Surrogate-model predictions

estimated r²SCAN+rVV10 gives TiW(111) (Fd-3m) [bcc (111)] on a CdCl2(0001) (R-3m) substrate (remark: this method failed a lab check: work of separation) a work of separation of 1 J m⁻².

estimated r²SCAN+rVV10 gives W(110) on SrMoO4(001) (scheelite structure) (remark: this method failed a lab check: a work of adhesion's change between two substrates) a work of separation of 1.6 J m⁻².